According to ML-r²SCAN, Ti3VS4 (P-6m2) has a Debye temperature ΘD based on the mean phonon frequency ⟨ω⟩ of 527 K.
At the ML-r2SCAN+rVV10 level, Bi₂B₄Te₃Se₉ (P1, no. 1) shows a Debye temperature ΘD based on the mean phonon frequency ⟨ω⟩ of 436 K.
According to ML-r²SCAN, AuCu₃S₄O₁₆ (C2/c, no. 15) has a Debye temperature ΘD based on the mean phonon frequency ⟨ω⟩ of 923 K.
At the ML-r2SCAN+U level, CoZr₂O₁₀P₂ (P2₁/c, no. 14) shows a Debye temperature ΘD based on the mean phonon frequency ⟨ω⟩ of 883 K.